Surrogate-model predictions

Q: What does ML-r2SCAN+rVV10 give for the Ta2Se3 (10-1) [P21/m]/tin (100) [I41/amd] interface?
A: The ideal work of separation is 0.49 J m-2.